# Learned estimates of DFT results for possibly hypothetical materials (not simulated directly)

ML-r2SCAN gives Ga2Cu3Dy (Amm2) a bulk modulus of 113 GPa.
ML-r2SCAN+rVV10 gives Ca4Te3Se (P-4m2) a bulk modulus of 29.6 GPa.
ML-r2SCAN predicts that Co13Mn8Sb8 (F-43m) has a bulk modulus of 155 GPa.
ML-r2SCAN gives Pt8Sr3B6 (Fmmm) a bulk modulus of 161 GPa.